Surrogate-model predictions for real and hypothetical materials (not simulated directly).

Compound & Symmetry & Case & Method & Remark & Result \\
\hline
lanthanum manganese sulfide La$_{5}$MnS$_{4}$ & I4/m, #87 & - & ML-r²SCAN & - & phonon-limited resistivity at 300 K 80 μΩ cm \\
amorphous Ti$_{20.4}$In$_{10.5}$Zr$_{4.2}$O$_{64.9}$ & - & - & ML-r2SCAN with HSE06's shift & a learned potential made the glass; this method failed a lab check & estimated Tauc gap 4.04 eV \\
bilayer MnHBr & - & - & ML-r2SCAN+rVV10 & this method failed a lab check & work of separation 0.227 J/m² \\
ScGeNbO6 & P-1 & neutral O vacancy, O-rich & ML-r2SCAN+U & - & formation energy 4.47 eV \\
ZrOs$_{2}$/GaP(001) & - & - & ML-r2SCAN with HSE06 band edges & this method failed a lab check & electron barrier 0.97 eV \\
TaMnGe & P-62m & (11-21) surface & ML-r²SCAN & - & surface energy 1.83 J/m2 \\
thallium bismuth potassium chloride TlBiK$_{2}$Cl$_{6}$ & P2$_{1}$/c, #14 & - & ML-r2SCAN+rVV10 & - & estimated band gap 3.20 eV \\
K2Mo2S7 & Cmce & (001) surface & ML-r²SCAN & - & ionization energy 5.42 eV \\
Cu(001) on NbSi2(0001) (C40 structure) & - & - & ML-r2SCAN+rVV10 & this method failed a lab check & work of separation 3.53 J/m² \\
silver tantalum molybdenum sulfide AgTaMoS$_{4}$ & Pmma, #51 & Mo$_{\mathrm{Ta}}$ & ML-r2SCAN+rVV10 with HSE06 band edges & further charges may be stable & transition level above valence band (0/-1) 1.03 eV \\
magnesium nickel oxide Mg$_{4}$NiO$_{5}$ & P-3m1, #164 & - & ML-r²SCAN & - & static dielectric constant 10.1 \\
La2NbTi2 & C2/m & - & ML-r²SCAN & - & formation energy 0.17 eV/atom \\
Zn$_{4}$EuO(BO$_{3}$)$_{3}$ & Cm, #8 & Zn vacancy diffusion, ion charge: 2, path: the easiest & ML-HSE06 on a learned potential's paths & - & migration barrier 0.69 eV \\
YNi$_{2}$(110) (Fd-3m)/ZnS(100) (F-43m) contact, fit 2 & - & - & ML-r2SCAN+rVV10 with HSE06 band edges & this method failed a lab check & electron barrier 1.37 eV \\
a-SiO$_{2}$/a-HfO$_{2}$ (Cd oxide layer, 3.6×10¹⁴ cations cm⁻²) & - & - & ML-r²SCAN & a learned potential made the glass; this method failed a lab check; the HfO2 is largely crystalline & threshold shift -0.587 V \\
Zn$_{4}$In$_{3}$GaAs$_{4}$Te$_{4}$ & P1, #1 & - & ML-r2SCAN+rVV10 & - & bulk modulus 56 GPa \\
indium gallium nitride In$_{3}$Ga$_{4}$N$_{7}$ & P6$_{3}$mc, #186 & In$_{\mathrm{i}}$ & ML-HSE & further charges may be stable & transition level above valence band (+1/0) 1.56 eV \\
Er$_{2}$SiO$_{4}$S & Cmce, #64 & - & ML-r²SCAN & - & static dielectric constant 14.5 \\
C-ended MoC(0001) (tungsten carbide structure)–Pd(001) interface & - & - & ML-r2SCAN+rVV10 & this method failed a lab check & work of separation 5.08 J/m² \\
Sb$_{2}$ZnFeS$_{6}$ & R3, #146 & - & ML-r2SCAN+U & - & mean electron effective mass 3.8 m_e \\
amorphous Hf$_{21.3}$Ti$_{6.3}$Zr$_{5.7}$O$_{66.7}$ & - & - & ML-r2SCAN with HSE06's shift & a learned potential made the glass; this method failed a lab check & estimated Tauc gap 4.36 eV \\
lanthanum hafnium boride LaHfB$_{4}$ & Pbam, #55 & (210) slab & ML-r²SCAN & - & surface energy 1.78 J/m2 \\
sodium niobium titanium sulfide NaNbTi$_{2}$S$_{6}$ & Pmc2$_{1}$, #26 & - & ML-HSE & - & estimated band gap 0.31 eV \\
monolayer WSSe (Se side down) on Al(110) & - & - & ML-r2SCAN+rVV10 & - & unrelaxed work of separation 0.48 J/m² \\